Surrogate-model predictions

ML-estimated HSE06 predicts that substitutional Na on the Al site paired with substitutional Cd on the Al site (NaAl–CdAl) in α-Al<sub>2</sub>O<sub>3</sub> (No. 167) (remark: shallow levels aren't counted) has a transition level above valence band (+2/+1) of 0.29 eV.

ML-predicted HSE06 gives substitutional vanadium on the Si site paired with substitutional Cu on the C site in 4H-SiC (remark: shallow levels aren't counted) a transition level above valence band (0/-1) of 1.48 eV.

estimated HSE06 predicts that substitutional Zr on the Hf site paired with substitutional Nb on the Hf site (ZrHf–NbHf) in monoclinic HfO<sub>2</sub> (remark: shallow levels aren't counted) has a transition level above valence band (0/-1) of 4.5 eV.

surrogate HSE06 predicts that Ni at an interstitial site paired with substitutional N on the O site (Ni<sub>i</sub>–N<sub>O</sub>) in beta-Ga<sub>2</sub>O<sub>3</sub> (No. 12) (remark: shallow levels aren't counted) has a transition level above valence band (+3/+2) of 0.96 eV.